Estimates, from a fitted model

For each compound: ML-estimated highest phonon frequency ω_max [cm⁻¹]; ML-estimated linear coefficient of thermal expansion [ppm/°C]; ML-estimated Debye temperature Θ_D [K]; ML-estimated bulk modulus [GPa]; ML-estimated thermal conductivity [W/(m K)]
YTi₄N₄.₉Bi₀.₁: 632 10 740 245 21.9
Cd₀.₁₂Co₀.₈₈S: 385 12 340 92 2.50
Ba₂Si₃Pt: 450 12 270 59 4.73
V₄In₂Cu₃O₁₆: 955 6.3 400 89 2.57
Y₂.₉₈Zr₀.₀₂Fe₅O₁₂: 729 8 560 162 6.2
NaZn₂V₃O₁₀: 961 11 390 63 1.86
ZnFe3F11: 643 13 410 52 3.43
Te₃Ho₂: 157 12 190 43.8 1.36
NdFe₃(GdS₃)₄: 381 12 300 82 1.25
NaSi₂P₂: 546 12 400 46.9 6.7
LaTe₂Cl: 209 18 190 42.8 16.7
Zr₅B₆: 689 6.6 660 188 47.4
HgSnI₄: 176 27 100 14.2 0.363
Ba₂ZnSO₆: 1027 16 350 86 2.04
Y0.97Gd0.03H3: 1619 13 500 80 5.5
K6Sr3Nb2O11: 683 18 370 63 1.47
KGa₂Cu₂Br₄Cl₇: 426 23 150 12.6 0.86
Mg₂CdH₆: 1649 20 420 40.1 3.32
Yb₂CeAl₆PdC₈: 947 7.8 480 144 5.2
In₀.₂₇Al₁.₇₃HgSe₄: 387 9 210 40.9 0.96
MoN₂: 962 5.0 740 333 56
RbNaF3 (space group I4/mcm): 406 33 250 28.4 1.58
CrF₄H₂ORb: 1940 23 320 31.1 1.29
Na₅Gd₄Ge₄O₁₆F: 803 12 390 96 2.08